ML estimates for possibly hypothetical materials (not calculations)

Compound  Symmetry  System  Functional  Remark  Result
cesium calcium hydride  Pm-3m  -  ML-r2SCAN+rVV10  -  bulk modulus 25.4 GPa
Rh3Ga2 (001)  P4/mbm  -  an ML model of the study of adsorption in HSE06+D4 (starting from r2SCAN's structures)  -  adsorption energy of H by HSE06+D4 -0.65 eV
Sr8PdZn2  P6_3/mcm  -  ML-r2SCAN+rVV10  -  estimated band gap 0.00 eV
W3Cu on amorphous SiO2  -  -  ML-r²SCAN  a learned potential made the glass; this method failed a lab check  effective work function 4.10 eV
Hf6ScCu2O16 (02-3)  P-1  -  ML-r²SCAN  -  surface energy 1.21 J/m2
Li4Ce2AgBi4Au  Iba2  -  ML-r²SCAN  -  bulk modulus 45.9 GPa
SnTiO4  Cmmm  (111) surface  an ML model of the study of adsorption in HSE06+D4 (starting from r2SCAN+rVV10's structures)  -  adsorption energy of CO by HSE06+D4 -0.83 eV
1L-PbI2 supported on TiS2  -  -  ML-r2SCAN+rVV10  -  unrelaxed work of separation 0.20 J/m²
MgZrN2  R-3m  zirconium-site niobium, in the growth that favours it most  ML-r2SCAN with HSE06 band edges  further charges may be stable  formation energy with Fermi level in mid gap -0.16 eV
TiIrCu  P6_3/mmc  -  ML-r²SCAN  -  plasma frequency 3.73 eV
AlPSe4 (001)  C2/c  from the bulk band edges  ML-HSE06  -  ionization potential 6.27 eV
Ir17FeSi36  P4/mmm  -  ML-HSE06  -  estimated band gap 0.00 eV